ML-r2SCAN+rVV10 with HSE06 band edges predicts that the V_{P} defect in rhombohedral InZnPS in R3m (remark: further charges may be stable) has a (0/-) charge transition level above the VBM of 1.1 eV.
ML-RPBE predicts that the (114) tetragonal Os2Hf2La surface in I4/mmm has a H adsorption energy (RPBE) of -0.8 eV.